Estimates from a network trained on simulations for possibly hypothetical materials (not first-principles results):

We ran ML-r²SCAN on Ba2Zr11Mo3N22 (space group C2, monoclinic) and found that its electron effective mass along the c axis is 2.4 m₀. We ran ML-r²SCAN on GeTcO4 (space group I41md, tetragonal) and found that its absolute infrared intensity of the most intense band is 2199 km/mol. When Hf2Mg3Fe2 (space group C2/m) is calculated with ML-r²SCAN, the ε2 at 633 nm is 22. When K3TaO4 (space group Pmn21, orthorhombic) is calculated with ML-r²SCAN, the hydrostatic pressure coefficient of the energy gap is 97 meV/GPa. When Sr6Li2PuNbO11 (space group P2, monoclinic) is calculated with ML-HSE, the estimated direct gap Eg^dir is 2.3 eV. We ran ML-r2SCAN+rVV10 on Sr2CaAs2 (space group C2, monoclinic) and found that its bulk modulus of elasticity is 37 GPa. When a V2Pd3(010) slab (space group Cmcm, orthorhombic) is calculated with ML-r²SCAN, the azimuthally averaged tensile surface stress is 1.5 N/m. When amorphous Ta57Si30Bi13 oxide is calculated with ML-r2SCAN with HSE06's shift (remark: a learned potential made the glass; this method failed a lab check), the RI at 633 nm is 1.94.